Rough figures, taken from calculations and perturbed at random

Calculations on one C atom in place of a host O atom adjacent to Ga substituting for Si in α-quartz SiO2 (P3221) with approximate HSE06 (remark: C_O–Ga_Si can rearrange into a lower defect) yield a thermodynamic -1/-2 level above the valence band of 5.62 eV.

With approximate HSE06, we obtain for O replacing a N atom paired with a Si atom occupying a Ga site in wurtzite GaN a +2/0 ionization level above the VBM of 3.21 eV.

Calculations on carbon on the oxygen site next to a molybdenum atom occupying an indium site in bixbyite In2O3 (Ia-3) with approximate HSE06 (remark: a level of C_O–Mo_In may be missing) yield a ε(+3/+1) − E_V of 1.88 eV.

With approximate HSE06, we obtain for a hafnium vacancy in HfZrO4 (Pc) (an ordered alloy) (remark: v_Hf can rearrange into a lower defect) a thermodynamic -2/-4 level above the valence band of 1.75 eV.

With approximate HSE06, we obtain for a single Cu interstitial and the Sc_Hf substitutional defect on neighbouring sites in monoclinic HfO2 (P21/c) a ε(+1/0) − E_V of 2.77 eV.

With approximate HSE06, we obtain for B substituting for C and Ge substituting for Si on neighbouring sites in 4H-SiC (P63mc) a transition level above valence band (0/-1) of 0.59 eV.

With approximate HSE06, we obtain for Al at a Si site next to In substituting for Si in silicon a 0/-1 ionization level above the VBM of 0.58 eV.

Calculations on the first-neighbour pair formed by substitutional Zr on the Sc site and the Zr_Sc substitutional defect in bixbyite Sc2O3 with approximate HSE06 yield a transition level above valence band (-1/-2) of 5.54 eV.

Calculations on the Al_Si-Ti_Hf pair in hafnon (HfSiO4) with approximate HSE06 yield a ε(+2/+1) − E_V of -0.02 eV.

With approximate HSE06, we obtain for one O atom in an interstitial position paired with the Hf-on-Y substitution at nearest-neighbour distance in cubic Y2O3 (Ia-3) a ε(+1/-1) − E_V of 2.45 eV.

Calculations on the P_In-Se_P pair in zinc-blende InP (F-43m) with approximate HSE06 (remark: at or just beyond a band edge in HSE06) yield a ε(+3/+2) above the valence band maximum of 0.49 eV.

With approximate HSE06, we obtain for the W vacancy next to the N_S substitutional defect in bulk 2H-WS2 a ε(-1/-2) above the valence band maximum of 1.03 eV.

With approximate HSE06, we obtain for the H_i-N_i pair in wurtzite AlN (P63mc) (remark: H_i–N_i(-4) may not be converged) a ε(-2/-4) referenced to the valence band edge of 5.86 eV.

Calculations on C on S's site in bulk 2H-MoS2 with approximate HSE06 yield a 0/-1 level relative to the VBM of 0.54 eV.

With approximate HSE06, we obtain for the nearest-neighbour configuration of O at an interstitial site and substitutional Sn on the In site in InGaZnO4 (P2/m) (an ordered alloy) a (+2/+1) level measured from the valence band maximum of -0.41 eV.

Calculations on the H_i defect and Y substituting for Sn side by side in alpha-SnO (P4/nmm) with approximate HSE06 (remark: at or just beyond a band edge in HSE06) yield a ε(+2/0) above the valence band maximum of -0.02 eV.